Estimates, from a fitted model

Columns: ML-estimated volume per atom [Å^3]; ML-estimated modulus of compression [GPa]; ML-estimated enthalpy of formation [eV/atom]; ML-estimated θ_D [K]
Ba3La6Er4Mn3S21 | 24 65 -2.21 260
Cs2KFeF6 | 18.6 37.1 -2.93 256
SbS | 25 26.8 -0.27 202
CaBeAsO4Cu [P21/c] | 12.6 80 -2.16 433
K3MoN3 | 20 37.0 -0.48 283
NbCu2ScO6 | 11.6 115 -2.33 448
Cu2OsS4 | 18.7 50 -0.33 236
DyRh3B2 | 12.9 229 -0.73 485